According to an ML model of the study of a defect (r2SCAN, against HSE06's band edges), interstitial H in MgMoO4 [C2/m] (remark: further charges may be stable) has a ΔH_f of the defect at E_F = E_VBM + E_g/2 in its most favorable growth limit of 0.38 eV.
At the ML-r2SCAN+rVV10 level, Fe(110) on ZrO2(210) (polar orthorhombic hafnia structure) (remark: this method failed a lab check) shows a work of separation (WoS) of 1.62 J m⁻².
According to ML-r2SCAN+U, PdNiMgO₄ [#74] has an effective hole mass of 2.16 m0.
At the ML-DFT (r2SCAN) level, Ti and Ge on each other's sites in Ti2Fe3Ge2 [R3m] (charge: 0) shows a swap energy ΔE_swap for two nearby atoms of 1.28 eV.